formula  symmetry  system  functional  percent of heat-carrying phonon scattering due to four-phonon processes
SrLaCuTeS$_2$  Cmcm, no. 63  at 300 K  ML-DFT (r2SCAN)  11.5
BeI$_2$ (beryllium diiodide)  Ibam, no. 72  at 300 K  ML-r2SCAN+rVV10  21.8
InGa$_2$Te$_2$Se$_2$  C2/m, no. 12  at 300 K  ML-DFT (r2SCAN)  9.7
BBiTeO$_6$  P$\bar{3}$1c, no. 163  at 300 K  ML-r2SCAN+U  7.7
Sr$_3$Zr$_2$TiO$_9$ (strontium zirconium titanium oxide)  P$\bar{3}$m1, no. 164  at 300 K  ML-DFT (r2SCAN)  22.1
WY$_2$O$_5$ (tungsten yttrium oxide)  P2$_1$/c, no. 14  at 300 K  ML-DFT (r2SCAN)  4.22
ZnIn(BO3)F2  P-62c  at 300 K  ML-DFT (r2SCAN)  18.5
Li$_8$Al$_4$Ge$_3$O$_{16}$  P$\bar{3}$m1, no. 164  at 300 K  ML-DFT (r2SCAN)  5.76